Values estimated by a neural network:

formula; symmetry; method; ρλ figure of merit along the worst transport axis [×10⁻¹⁶ Ω m²]
Hf3AsN2; P63/mmc; ML-r2SCAN; 16.8
Y₃AlZn₂Pt₂C; P6₃mc; ML-r2SCAN; 28.3
MnPdCuZn; I-4m2; ML-r2SCAN; 14.8
CaFe2SiLi; I4mm; ML-r2SCAN; 73
Zr₄Ir₃Pd; Pmm2; ML-r2SCAN; 19.3
Sr₃La₂Mg₆ScIn₂; Pnma; ML-r2SCAN; 58
Sr2Nd6Cr3Ge4Se18; Cmmm; ML-r2SCAN+rVV10; 399
Hf₄PdGa; I422; ML-r2SCAN; 24.5
LaNi₂B₂; P4mm; ML-r2SCAN; 20.2
LiY₃Pd₂; Ibam; ML-r2SCAN; 27.1
Ni₂₂Pt₇Au₇; Imma; ML-r2SCAN; 14.6
Sc₂Ni₉Ge; P2/c; ML-r2SCAN; 19.0